Surrogate-model predictions

β-Ga₂O₃, Se_O-Kᵢ complex
functional: ML-estimated HSE06
E_bind for Se_O⁰ + Kᵢ⁺¹ -> (Se_O–Kᵢ)⁺¹ (energy released on pairing): 0.06 eV

bixbyite In2O3 in Ia-3, Zr on In's site next to interstitial Ni
functional: estimated HSE06
remark: shallow levels aren't counted
trap level E_t − E_v (+2/+1): 1.97 eV

monoclinic ZrO₂, Ca_Zr-Crᵢ complex
functional: surrogate HSE06
remark: shallow levels aren't counted
trap level E_t − E_v (-1/-2): 4.42 eV

alpha-quartz SiO₂ in P3₂21, Hf_Si-I_O complex
functional: surrogate HSE06
remark: shallow levels aren't counted
trap level E_t − E_v (0/-1): 7.13 eV

wurtzite AlN in P6₃mc, Mn_Al-V_Al complex
functional: ML-estimated HSE06
E_bind for Mn_Al⁺¹ + V_Al⁺¹ -> (Mn_Al–V_Al)⁺² (energy released on pairing): 0.38 eV

diamond cubic Si in Fd-3m, Sb_Si-Se_Si complex
functional: ML-estimated HSE06
E_bind for neutral pair from neutral constituents (energy released on pairing): 0.78 eV

beta-Si₃N₄ in P6₃/m, Sr_Si-Ti_Si complex
functional: ML-predicted HSE06
E_bind for Sr_Si⁰ + Ti_Si⁰ -> (Sr_Si–Ti_Si)⁰ (energy released on pairing): 0.68 eV

SnO2 in P42/mnm, Mo migration by the interstitial mechanism, rutile, charge +2
functional: estimated r2SCAN
migration barrier: 1.29 eV